Properties predicted by machine learning (not calculations):

Calculations on In6CuSn2 [P-62m] with ML-r²SCAN yield a resistivity ρ at 300 K of 25.1 μΩ-cm. With ML-r²SCAN, we obtain for Ta30Mn3Nb2Ni [C2] a resistivity ρ at 300 K of 57 μΩ-cm. Calculations on HfTiCd2C3 [Cmmm] with ML-r²SCAN yield a resistivity ρ at 300 K of 21.7 μΩ-cm. Calculations on Be5Fe2Ni5Pt2Rh4 [Cm] with ML-GGA-PBEsol yield a resistivity ρ at 300 K of 21.0 μΩ-cm. Calculations on Ti7Mo2N11 [P-6m2] with ML-r²SCAN yield a resistivity ρ at 300 K of 76 μΩ-cm. With ML-PBEsol + SOC, we obtain for ScTaIn2B4 [R3m] a resistivity ρ at 300 K of 14.1 μΩ-cm. With ML-r²SCAN, we obtain for Ca2In2BPd4 [Ama2] a resistivity ρ at 300 K of 32.8 μΩ-cm. With ML-GGA-PBEsol, we obtain for Li2Zn3Sn [Fmm2] a resistivity ρ at 300 K of 16.4 μΩ-cm. Calculations on Cu5ZnGe [C2/c] with ML-GGA-PBEsol yield a resistivity ρ at 300 K of 8.4 μΩ-cm. Calculations on YNbTe4 [F-43m] with ML-GGA-PBEsol yield a resistivity ρ at 300 K of 122 μΩ-cm. Calculations on BiTiGeO6 [P-31c] with ML-r²SCAN yield a resistivity ρ at 300 K of 47 μΩ-cm. With ML-r²SCAN, we obtain for Ta8Pt2C7 [R-3m] a resistivity ρ at 300 K of 53 μΩ-cm. Calculations on Li2Y2CN3 [P4/mmm] with ML-r²SCAN yield a resistivity ρ at 300 K of 40.6 μΩ-cm. Calculations on Ta3CAs [Cmcm] with ML-r²SCAN yield a resistivity ρ at 300 K of 44.8 μΩ-cm. Calculations on Ti6WZn5 [Cmmm] with ML-GGA-PBEsol yield a resistivity ρ at 300 K of 79 μΩ-cm. Calculations on Rb3SrCe2O6 [C2/m] with ML-GGA-PBEsol yield a resistivity ρ at 300 K of 114 μΩ-cm. With ML-r²SCAN, we obtain for CaIrGa4 [Pmma] a resistivity ρ at 300 K of 26.4 μΩ-cm. Calculations on Hf2Pd [Pnnm] with ML-r²SCAN yield a resistivity ρ at 300 K of 33.5 μΩ-cm. With ML-r²SCAN, we obtain for NbRu3Ga2 [P4/mmm] a resistivity ρ at 300 K of 15.1 μΩ-cm. Calculations on Sr2Y3Nb12Te6S15 [C2] with ML-r²SCAN yield a resistivity ρ at 300 K of 229 μΩ-cm. With ML-GGA-PBEsol, we obtain for NbFeGe [Amm2] a resistivity ρ at 300 K of 146 μΩ-cm. With ML-r²SCAN, we obtain for Sc5Si3 [P6_3/mcm] a resistivity ρ at 300 K of 97 μΩ-cm. With ML-PBEsol + SOC, we obtain for SrRh3Al2 [Fmm2] a resistivity ρ at 300 K of 23.0 μΩ-cm. With ML-r²SCAN, we obtain for Nb2SiC [R3m] a resistivity ρ at 300 K of 20.6 μΩ-cm. Calculations on YAgSn [P6_3mc] with ML-r²SCAN yield a resistivity ρ at 300 K of 30.8 μΩ-cm. With ML-PBEsol + SOC, we obtain for Au2Sn [P-3m1] a resistivity ρ at 300 K of 12.1 μΩ-cm. With ML-r²SCAN, we obtain for Mn3Fe2CoSn3 [Cm] a resistivity ρ at 300 K of 57 μΩ-cm. Calculations on TiCrTc2 [Fm-3m] with ML-r²SCAN yield a resistivity ρ at 300 K of 15.4 μΩ-cm. With ML-r²SCAN, we obtain for TaAlPdPt [P1] a resistivity ρ at 300 K of 51 μΩ-cm. Calculations on Ba2Sb2Te [I4/mmm] with ML-r²SCAN yield a resistivity ρ at 300 K of 50 μΩ-cm. With ML-r²SCAN, we obtain for AgIr3 [Pm-3m] a resistivity ρ at 300 K of 13.7 μΩ-cm. With ML-r²SCAN, we obtain for CaTi7AgSn4 [P-1] a resistivity ρ at 300 K of 136 μΩ-cm.